Approximate values: calculated results with some random noise added.

At the approximate r²SCAN+rVV10 with HSE06 band edges level, the valence band offset E_v(HfS2) − E_v(Mo0.5W0.5S2) for 1L-W0.5Mo0.5S2/1L-HfS2 (remark: this method failed a lab check: barrier for holes) is -1.0 eV.
Method: approximate HSE06+SOC; property: conduction band offset E_c(Si) − E_c(Si0.625Ge0.375); structure: a Ge0.375Si0.625/Si heterostructure, (001) orientation, at the in-plane lattice constant of Ge; value: -0.3 eV.
For the E_bind (positive means attraction) for neutral pair from neutral constituents for a pair made of a N dopant on an O site and a N dopant on an O site in zircon-type hafnium orthosilicate, the approximate HSE06 value is about 1.4 eV.
Approximate HSE06 partition energy E_part (in Al0.25Ga0.75As − in GaAs) for F as an interstitial at the interface of Al0.25Ga0.75As on GaAs(001) (1.56×10¹⁴ per cm²): -0.49 eV.
Approximate r²SCAN+rVV10 with HSE06 band edges conduction band offset E_c(AlInAs2) − E_c(Bi2Sn2O7) for P-4m2 AlInAs2(100) [zincblende (110)] on Fd-3m Bi2Sn2O7(110): -0.47 eV.
When Cu interstitial migration in ordered zinc-blende InGaAs2 (P-4m2, no. 115, q = +1) (remark: The lowest form's or the saddle's largest moves, in the smaller cell and then in HSE06, add up to over 0.8 Å, so HSE06's value is less sure) is treated with approximate r²SCAN, the barrier to migration along the (0 0 1) plane is about 0.42 eV.
In the case of a substitutional Al impurity (Ga or In site) at the In0.25Ga0.75N/GaN(0001) interface (0.71×10¹⁴/cm²), the ΔE_seg (In0.25Ga0.75N bulk → interface) from approximate r²SCAN is -0.1 eV.
Estimated ΔE_seg (GaAs bulk → interface) for Al0.5Ga0.5As on (001) GaAs with Sb substitution for As at the interface (1.56×10¹⁴/cm²) (approximate HSE06): 0.10 eV.
What does approximate HSE06+SOC give for the conduction band offset E_c(Hg0.3125Zn0.4375Mg0.25Te) − E_c(Hg0.0625Cd0.125Mg0.8125S0.3125Te0.6875) of Hg0.0625Cd0.125Mg0.8125S0.3125Te0.6875/Hg0.3125Zn0.4375Mg0.25Te on Zn0.3125Mg0.6875Te(001)? -0.3 eV.
